Estimates for ideal, clean interfaces

formula & method & remark & work of separation [J/m²] \\
\hline
Cu(001)/LaScO$_{3}$(001) (orthorhombic perovskite type) & estimated r2SCAN+rVV10 & this method failed a lab check: a work of adhesion's change between two substrates & 1.25 \\
Fd-3m YNi2(111) on Cmcm CsCuO(110) & estimated r2SCAN+rVV10 & this method failed a lab check: work of separation & 0.57 \\
Rh(111)/Pd-terminated PdCoO$_{2}$(0001) (delafossite type) & estimated r2SCAN+rVV10 & this method has passed no lab check, and failed one on pairs that react & 4.67 \\
TiAl(101)/LiF(110) (rock salt type) & estimated r2SCAN+rVV10 & this method failed a lab check: a work of adhesion's change between two substrates & 0.72 \\
TiSe(10-10) on a ZrN(100) substrate & estimated r2SCAN+rVV10 & - & 0.93 \\
Cs$_{2}$PtC$_{2}$(10-10) on an Ag$_{2}$SO$_{4}$(001) substrate & estimated r2SCAN+rVV10 & - & 0.58 \\
TbHg(111) on a Ta$_{2}$C(0001) substrate & estimated r2SCAN+rVV10 & - & 3.15 \\
P63/mmc Ti3Al(10-10) on Fm-3m LiF(100) & estimated r2SCAN+rVV10 & this method failed a lab check: work of separation & 0.91 \\